Rough figures, taken from calculations and perturbed at random.

When rhombohedral Sb(0001)/cubic SrTiO₃(110) (remark: this method failed a lab check: a barrier's change between two metals on one substrate) is treated with approximate r2SCAN+rVV10 with HSE06 band edges, the n-type Schottky barrier height is about -0.12 eV.
Entry for tetragonal NiSi₃P₄(101)/hexagonal GaN(112̄0): approximate r2SCAN+rVV10 with HSE06 band edges conduction band discontinuity ΔE_c (positive if higher in NiSi₃P₄) = -1.3 eV.
Approximate HSE06 predicts the binding energy of the complex for neutral defects (energy cost of separating the pair) for a complex of selenium at a substitutional site and oxygen at an interstitial site in silicon to be 0.26 eV.
Note that the approximate r2SCAN dopant energy at the interface relative to that in bulk GaAs for the Be-for-Ga or Be-for-In substitution at the heterointerface of In₀.₅Ga₀.₅P on (001)-oriented GaAs (1.56 x 10^14 cm^-2) is about -0.01 eV.
